ML estimates for possibly hypothetical materials:

Task: estimate the ML-r2SCAN+rVV10 result for Zn2SiO4(11-20) on cubic CdS(110) (remark: this method failed a lab check).
Answer: ideal work of separation (W_sep) 0.89 J m⁻²